Estimates, from a fitted model

For each compound: ML-estimated Debye temperature [K]; ML-estimated melting point [K]; ML-estimated formation enthalpy [eV/atom]
PrCr2Si2, 395, 1800, -0.52
Ga2SiMo5, 450, 2000, -0.27
Rh0.59Ru0.41, 504, 2100, -0.01
Al1.9Bi0.1Pd, 363, 1400, -0.66
NbPt2B2, 284, 1800, -0.49
BaAg2SiSe4, 178, 1200, -0.9
SrNiBi, 193, 1200, -0.53
In2HgPd (space group F-43m), 175, 760, -0.37
CuB2C2, 660, 1500, 0.07
LuFeSn, 259, 1600, -0.42
Ba3NiO6Rh, 293, 1600, -2.2
GdSi2Rh3, 402, 2100, -1.1
Mo5SiTi2, 501, 2400, -0.35
EuFe4As3, 284, 1400, -0.45
HfMn2Ga4, 333, 1300, -0.33
Bi2Pr6Zn (space group P-62m, No. 189), 185, 1400, -0.63